Surrogate-model predictions

alpha-aluminum(III) oxide, substitutional strontium impurity at the aluminum site adjacent to a substitutional manganese impurity at the aluminum site | ML-estimated DFT-HSE06 (remark: shallow levels aren't counted) | transition level above valence band (-1/-2): 4.29 eV
molybdenite (moly disulfide) (P63/mmc), substitutional nitrogen impurity at the sulfur site adjacent to a substitutional calcium impurity at the molybdenum site | ML-DFT-HSE06 (remark: shallow levels aren't counted) | transition level above valence band (0/-1): 0.25 eV
sinoite (disilicon dinitride oxide), substitutional fluorine impurity at the oxygen site adjacent to a substitutional chlorine impurity at the oxygen site | ML-DFT-HSE06 (remark: shallow levels aren't counted) | transition level above valence band (+2/0): 3.16 eV
beta-trisilicon tetranitride, missing nitrogen atom adjacent to a substitutional arsenic impurity at the nitrogen site | ML-DFT-HSE06 (remark: shallow levels aren't counted) | transition level above valence band (-2/-3): 5.28 eV
zinc-blende Si0.5Ge0.5, hydrogen interstitial adjacent to a substitutional bismuth impurity at the silicon site, alloy with ordered site occupancy | estimated DFT-HSE06 (remark: shallow levels aren't counted) | transition level above valence band (+2/0): 0.02 eV
3C-carborundum (F-43m), substitutional phosphorus impurity at the carbon site adjacent to a substitutional fluorine impurity at the carbon site | ML-DFT-HSE06 (remark: shallow levels aren't counted) | transition level above valence band (+4/+2): 0.15 eV
low quartz (silicon(IV) oxide), sodium interstitial adjacent to oxygen on the silicon site | ML-estimated DFT-HSE06 (remark: shallow levels aren't counted) | transition level above valence band (+2/+1): 0.78 eV
monoclinic HfO2 (P21/c), vacancy of O next to interstitial Na | ML-DFT-HSE06 (remark: shallow levels aren't counted) | transition level above valence band (0/-1): 5.18 eV